Compound; Space group; Case; Theory; Ionization potential [eV]
SrNi3V2O8(OH)2; R-3m; (0001) surface, from the bulk band edges; ML-hybrid DFT (HSE06); 5.9
Ra4HfN4; P-1; (2-21) surface, from the bulk band edges; ML-hybrid DFT (HSE06); 1.9
AlCdCl2H4K; P2_1/m; (100) slab, from the bulk band edges; ML-DFT (r2SCAN); 6.6
CaAg2(SiO3)2; R-3; (01-18) surface, from the bulk band edges; ML-hybrid DFT (HSE06); 6.7
BiO2; C2/c; (11-1) slab, from the bulk band edges; ML-DFT (r2SCAN); 6.1
GdLiO12P4; C2/c; (311) slab, from the bulk band edges; ML-hybrid DFT (HSE06); 9.9
PtRb2S2; Immm; (001) slab, from the bulk band edges; ML-hybrid DFT (HSE06); 2.3
KMnO4; Pnma; (210) slab, from the bulk band edges; ML-hybrid DFT (HSE06); 9.0